Surrogate-model predictions

Task: estimate the ML-predicted r2SCAN+rVV10 result for I-42m Cu2ZnGeSe4(001) on Cmce Bi2TeO6(010).
Answer: work per unit area to separate the interface into two free surfaces 0.82 J m-2

Task: estimate the ML-predicted r2SCAN+rVV10 result for tetragonal Ni3P(100)/hexagonal Nd(0001).
Answer: work per unit area to separate the interface into two free surfaces 3.3 J m-2

Q: What does ML-predicted r2SCAN+rVV10 give for rhombohedral Ni3S2(21-31)/hexagonal La(0001)?
A: The work per unit area to separate the interface into two free surfaces is 2.83 J m-2.

Task: estimate the ML-predicted r2SCAN+rVV10 result for monoclinic TiO(20-1)/cubic CrN(100) (remark: this method failed a lab check: work of separation).
Answer: work per unit area to separate the interface into two free surfaces 3.65 J m-2

Q: What does ML-predicted r2SCAN+rVV10 give for hexagonal PdTe(10-10)/cubic SrPd2(100)?
A: The work per unit area to separate the interface into two free surfaces is 2.01 J m-2.

Task: estimate the ML-predicted r2SCAN+rVV10 result for tetragonal Cr5B3(101)/orthorhombic YGe3(010).
Answer: work per unit area to separate the interface into two free surfaces 4.04 J m-2

Task: estimate the ML-predicted r2SCAN+rVV10 result for orthorhombic MgSiN2(100)/monoclinic HgCdO2(100).
Answer: work per unit area to separate the interface into two free surfaces 1.61 J m-2

Task: estimate the ML-predicted r2SCAN+rVV10 result for cubic TmAu(100)/tetragonal ZnF2(100) (remark: this method failed a lab check: work of separation).
Answer: work per unit area to separate the interface into two free surfaces 2.74 J m-2

Q: What does ML-predicted r2SCAN+rVV10 give for CdF2(110) with an Al(111) overlayer (remark: this method failed a lab check: a work of adhesion's change between two substrates)?
A: The reversible work per unit area to separate the interface into two free surfaces is 1.43 J m-2.

Q: What does ML-predicted r2SCAN+rVV10 give for C2/m Al2O3(100) on I4mm BaSrTi2O6(110) [perovskite (100)]?
A: The work per unit area to separate the interface into two free surfaces is 1.93 J m-2.

Task: estimate the ML-predicted r2SCAN+rVV10 result for Ir(001) on NbO(110) (niobium monoxide structure) (remark: this method has passed no lab check, and failed one on pairs that react).
Answer: reversible work per unit area to separate the interface into two free surfaces 4.2 J m-2

Q: What does ML-predicted r2SCAN+rVV10 give for trigonal Sc2C(10-10)/cubic GaSb(111)A (remark: this method failed a lab check: work of separation)?
A: The work per unit area to separate the interface into two free surfaces is 2.11 J m-2.

Q: What does ML-predicted r2SCAN+rVV10 give for Pm-3m PrHg(111) on P-3m1 PtTe2(0001)?
A: The work per unit area to separate the interface into two free surfaces is 1.71 J m-2.

Task: estimate the ML-predicted r2SCAN+rVV10 result for orthorhombic Nb5B6(010)/rhombohedral NaRhO2(0001) (remark: this method failed a lab check: work of separation).
Answer: work per unit area to separate the interface into two free surfaces 0.74 J m-2

Task: estimate the ML-predicted r2SCAN+rVV10 result for orthorhombic Rb2Se3(010)/cubic Ba2MgWO6(100).
Answer: work per unit area to separate the interface into two free surfaces 0.79 J m-2

Task: estimate the ML-predicted r2SCAN+rVV10 result for P213 RhSi(100) on I4/mcm CuAl2(101).
Answer: work per unit area to separate the interface into two free surfaces 2.77 J m-2